# Values estimated by a neural network for possibly hypothetical materials (not simulated directly)

ML-r2SCAN+rVV10 run on F-43m BAs(110)/P4/mbm KAlF4(001) finished: interface dipole potential step ΔV = 0.31 eV
ML-r2SCAN+rVV10 run on C2/c Ba2ZnO3(010)/R-3 Ba2BiSbO6(11-20) finished: interface dipole potential step ΔV = -1.41 eV
ML-r2SCAN+rVV10 run on P3_121 AlAsO4(01-12)/P4_2/mnm GeO2(100), fit 2 finished: interface dipole potential step ΔV = 0.36 eV
ML-r2SCAN+rVV10 run on Fm-3m TiC(100)/P4_2/mnm ZnF2(100) finished: interface dipole potential step ΔV = -1.22 eV
ML-r2SCAN+rVV10 run on Fm-3m Au(111) on P-421m BaTe3(001) finished: interface dipole potential step ΔV = 0.35 eV
ML-r2SCAN+rVV10 run on P4_2/mnm TiO2(100)/P-3m1 Pr2O3(0001) finished: interface dipole potential step ΔV = 1.45 eV
ML-r2SCAN+rVV10 run on I4_1md NbAs(001)/Ibam Ba2ZnAs2(010) finished: interface dipole potential step ΔV = 2.31 eV
ML-r2SCAN+rVV10 run on Pnma Pt3Ge2(100)/I4/mmm Sr2ZnN2(110) finished: interface dipole potential step ΔV = 2.51 eV
ML-r2SCAN+rVV10 run on P6_322 BaAl2O4(0001)/R-3m Ba3Nb2O8(0001) finished: interface dipole potential step ΔV = 2.64 eV
ML-r2SCAN+rVV10 run on P4mm PbTiO3(100) on C2/m Lu2Si2O7(110) finished: interface dipole potential step ΔV = -0.32 eV
ML-r2SCAN+rVV10 run on Fm-3m Pt(100)/Imma SiB3(100), fit 4 finished: interface dipole potential step ΔV = 0.50 eV
ML-r2SCAN+rVV10 run on P6_3mc ZnO(10-10)/F-43m BAs(110) finished: interface dipole potential step ΔV = -0.59 eV
ML-r2SCAN+rVV10 run on P4/mmm CoPt(001) on F-43m GaSb(100) finished: interface dipole potential step ΔV = -0.10 eV
ML-r2SCAN+rVV10 run on P2_12_12_1 BaSiO3(001)/C2/m In2Ge2O7(010) finished: interface dipole potential step ΔV = -1.43 eV
ML-r2SCAN+rVV10 run on Fm-3m Pb(100)/Pnma BaCu2Se2(100) finished: interface dipole potential step ΔV = -0.77 eV
ML-r2SCAN+rVV10 run on Pnma CaTiO3(010)/Pm-3m BaSnO3(100), fit 3 finished: interface dipole potential step ΔV = 0.36 eV
ML-r2SCAN+rVV10 run on Fd-3m ZnGa2O4(111)/Fm-3m Xe(111) finished: interface dipole potential step ΔV = 0.88 eV
ML-r2SCAN+rVV10 run on Fm-3m TiN(100) on P63/mmc LaSeF(0001) finished: interface dipole potential step ΔV = -0.37 eV
ML-r2SCAN+rVV10 run on F-43m TiPtGe(110) on C2/m MgV2O6(001) finished: interface dipole potential step ΔV = -0.01 eV
ML-r2SCAN+rVV10 run on P6_3/mmc Ti2GaN(0001)/R-3m Sb2Te3(0001) finished: interface dipole potential step ΔV = 0.53 eV
ML-r2SCAN+rVV10 run on R-3m KErTe2(10-14)/P6_322 SrTa4O11(11-22) finished: interface dipole potential step ΔV = 0.10 eV
ML-r2SCAN+rVV10 run on P-3m1 CaMg2Sb2(10-11)/Immm Li2PdO2(011) finished: interface dipole potential step ΔV = 1.18 eV
ML-r2SCAN+rVV10 run on Ibam Ba2ZnSb2(010)/Fm-3m Li2S(111) finished: interface dipole potential step ΔV = 0.28 eV
ML-r2SCAN+rVV10 run on Fm-3m ThN(110)/I-42d CuAlSe2(101) finished: interface dipole potential step ΔV = -1.58 eV